Estimated by a model fitted to DFT

[ML-predicted HSE06] anatase titanium dioxide, Si–Na defect pair (Si(Ti)–Naᵢ): pairing energy ((Si(Ti)–Naᵢ)• formed from Si(Ti)× + Naᵢ•, isolated defects minus complex) = 0.22 eV
[ML-estimated HSE06] beta-silicon nitride in P6₃/m, As–C defect pair (As(N)–Cᵢ) (remark: shallow levels aren't counted): trap level Et − Ev (2+/1+) = 1.54 eV
[ML-predicted HSE06] hexagonal gallium nitride, As–Zn defect pair (As(Ga)–Zn(Ga)): pairing energy ((As(Ga)–Zn(Ga))• formed from As(Ga)•• + Zn(Ga)′, isolated defects minus complex) = 1.05 eV
[estimated HSE06] wurtzite AlN in P63mc, Te on N's site next to Zn on Al's site: pairing energy ((Te(N)–Zn(Al))× formed from Te(N)• + Zn(Al)′, isolated defects minus complex) = 1.17 eV
[ML-predicted HSE06] monoclinic gallium oxide, vacancy–Ga defect pair (V(O)–Gaᵢ) (remark: shallow levels aren't counted): trap level Et − Ev (1+/1−) = 4.18 eV
[ML-predicted HSE06] c-silicon, complex of an interstitial Mn atom and an interstitial vanadium atom: pairing energy (neutral pair from neutral constituents, isolated defects minus complex) = 1.29 eV
[ML-estimated HSE06] InGaZnO4 in P2/m, Hf on Zn's site next to interstitial Zn, an ordered alloy: pairing energy ((Hf(Zn)–Znᵢ)•••• formed from Hf(Zn)•• + Znᵢ••, isolated defects minus complex) = -1.21 eV
[ML-predicted HSE06] monoclinic hafnium oxide in P2₁/c, K–Ta defect pair (K(Hf)–Ta(Hf)): pairing energy ((K(Hf)–Ta(Hf))× formed from K(Hf)′ + Ta(Hf)•, isolated defects minus complex) = 0.49 eV
[ML-estimated HSE06] alpha-quartz silica, Fe–K defect pair (Fe(Si)–K(Si)) (remark: shallow levels aren't counted): trap level Et − Ev (2+/1+) = 0.28 eV
[estimated r2SCAN] rock-salt zirconium nitride in Fm3̄m, In–vacancy pair moving on the Zr sublattice: migration barrier = 3.89 eV
[ML-predicted HSE06] HZO (HfZrO₄) in Pc, Be–C defect pair (Be(Hf)–C(O)), atomically ordered alloy (remark: shallow levels aren't counted): trap depth Ec − Et (2+/0) = 1.95 eV
[surrogate HSE06] α-alumina in R3̄c, Li–Nb defect pair (Li(Al)–Nb(Al)) (remark: shallow levels aren't counted): trap level Et − Ev (1+/0) = 0.68 eV